Q: What does an ML model of a dielectric-dependent hybrid with spin–orbit coupling give for KTaO3/NaSbO3 on SrGeO3(001) (remark: this method failed a lab check)?
A: The barrier height for electrons going from KTaO3 to NaSbO3 is -0.64 eV.

Task: estimate the ML-r2SCAN with hybrid band edges result for the a-Lu0.8In0.2O1.5/GaN heterojunction (remark: a learned potential made the glass; this method failed a lab check).
Answer: conduction band offset (Lu0.8In0.2O1.5 minus GaN) 0.22 eV

Q: What does ML-DFT (r2SCAN) give for Al6MgCaF8 (R-3m)?
A: The bare plasma frequency ω_pl is 1.94 eV.

Q: What does ML-r2SCAN+rVV10 give for 62.6SiO2·25.7SrO·11.7B2O3 glass (remark: a learned potential made the glass)?
A: The modulus of elasticity in tension is 54 GPa.

Q: What does ML-r2SCAN+rVV10 with HSE06 band edges give for Mn_In in AlIn3Sb4 (I-42m) (remark: further charges may be stable)?
A: The trap level E_t − E_v (1−/0) is 0.10 eV.

Q: What does ML-DFT (r2SCAN) give for Zn7SiPt4Rh6 (Pca2_1)?
A: The estimated energy gap is 0.00 eV.

Task: estimate the ML-r2SCAN+rVV10 result for UMg2Na3Te6 (P6_3/mcm).
Answer: CBM effective mass 3.2 m_0

Task: estimate the ML-hybrid DFT (HSE06) result for V_N in AlSi3N5 (P2_1/m) (remark: further charges may be stable).
Answer: trap level E_t − E_v (0/1+) 3.16 eV

Task: estimate the ML-r2SCAN+rVV10 result for 91Nb2O5·9La2O3 glass (remark: a learned potential made the glass).
Answer: per-atom formation energy -2.93 eV/atom

Task: estimate the ML-r2SCAN+rVV10 result for TiAs2O6F2 (P-3) (at 300 K).
Answer: isotopically pure lattice thermal conductivity 4.2 W/m·K

Task: estimate the ML-r2SCAN+rVV10 result for tetragonal Hf5Te4(100) on rhombohedral BaTiO3(11-20) (remark: this method failed a lab check).
Answer: W_sep 1.01 J/m²

Q: What does ML-r2SCAN+rVV10 give for single-layer GaTe in contact with NbS2?
A: The unrelaxed W_sep is 0.29 J/m².